Neural-network predictions (not calculations).

According to ML-DFT-r2SCAN, Ti3Pt on CdTe(001) has an interfacial energy γ of 0.4 J/m2.
At the ML-DFT-r2SCAN level, 6H-SiC(0001) with a rhenium overlayer shows an interfacial energy γ of 1.9 J/m2.
According to ML-DFT-r2SCAN, AlGaN2(0001) with a dicopper antimonide overlayer has an interfacial energy γ of 1.4 J/m2.
At the ML-DFT-r2SCAN level, silicon(100) with a pentatungsten trisilicide overlayer, with interfacial B shows an interfacial energy γ of 1.5 J/m2.